Within ML-r2SCAN meta-GGA, chromium fluoride (CrF₂) [No. 61] is found to have a vibrational free energy (200 K) of 34.0 meV/atom.

GaB4O6(OH)3 [P-1] was studied in ML-r2SCAN+rVV10, where its vibrational free energy (200 K) equals 149.6 meV/atom.

FHoO₄W [No. 14] was studied in ML-r2SCAN meta-GGA, where its vibrational free energy (200 K) equals 52.7 meV/atom.

Within ML-r2SCAN+rVV10, hafnium nickel phosphide (HfNi₇P₂) [No. 139] is found to have a vibrational free energy (200 K) of 24.0 meV/atom.

Within ML-r2SCAN+rVV10, cesium tin selenide (Cs₂SnSe₃) [No. 12] is found to have a vibrational free energy (200 K) of -29.5 meV/atom.

Within ML-r2SCAN meta-GGA, Pd5O3 [Pbam] is found to have a vibrational free energy (200 K) of 30.5 meV/atom.

Within ML-r2SCAN meta-GGA, Li3SbO3 [C2/m] is found to have a vibrational free energy (200 K) of 59.6 meV/atom.

Within ML-r2SCAN+rVV10, MgC4N2H4Cl2 [C2/m] is found to have a vibrational free energy (200 K) of 167.9 meV/atom.

Within ML-r2SCAN+rVV10, SbSe₃Si₂ [No. 11] is found to have a vibrational free energy (200 K) of 7.6 meV/atom.

Gd3InSb3S9 [P-1] was studied in ML-r2SCAN+rVV10, where its vibrational free energy (200 K) equals 4.0 meV/atom.

Te2O3F2 [P-1] was studied in ML-r2SCAN+rVV10, where its vibrational free energy (200 K) equals 44.2 meV/atom.

Within ML-r2SCAN meta-GGA, BaBiFO₂ [No. 63] is found to have a vibrational free energy (200 K) of 19.2 meV/atom.

cadmium magnesium telluride (CdMg₄Te₅) [No. 156] was studied in ML-r2SCAN+rVV10, where its vibrational free energy (200 K) equals -6.4 meV/atom.

barium potassium molybdenum oxide (Ba₃KMo₂O₉) [No. 5] was studied in ML-r2SCAN+U, where its vibrational free energy (200 K) equals 35.6 meV/atom.

Within ML-r2SCAN+rVV10, V₂Ag₅W₈Au₁₅ intermetallic [No. 121] is found to have a vibrational free energy (200 K) of -10.9 meV/atom.

Ba₄Sn₅ intermetallic [No. 194] was studied in ML-r2SCAN meta-GGA, where its vibrational free energy (200 K) equals -30.8 meV/atom.

Within ML-r2SCAN+rVV10, SbSe₄V [No. 12] is found to have a vibrational free energy (200 K) of 2.1 meV/atom.

zinc indium telluride (Zn₃In₂Te₆) [No. 146] was studied in ML-r2SCAN+rVV10, where its vibrational free energy (200 K) equals -15.2 meV/atom.

Within ML-r2SCAN meta-GGA, Ag₂In₂La₉Pd₉Sb₁₂ [No. 162] is found to have a vibrational free energy (200 K) of -17.5 meV/atom.

Within ML-r2SCAN+rVV10, Ag₃Cl₂₄Er₄NaRb₈ [No. 148] is found to have a vibrational free energy (200 K) of -16.0 meV/atom.

magnesium cadmium antimonide (Mg₂CdSb₂) [No. 62] was studied in ML-r2SCAN+rVV10, where its vibrational free energy (200 K) equals -10.0 meV/atom.

Within ML-r2SCAN meta-GGA, Cu₂Ga₂Mn₂S₁₃Se [No. 8] is found to have a vibrational free energy (200 K) of 23.3 meV/atom.

europium gadolinium selenide (EuGd₂Se₄) [No. 122] was studied in ML-r2SCAN+rVV10, where its vibrational free energy (200 K) equals -10.0 meV/atom.

Within ML-r2SCAN meta-GGA, tungsten selenide (W₃Se₄) [No. 148] is found to have a vibrational free energy (200 K) of 5.8 meV/atom.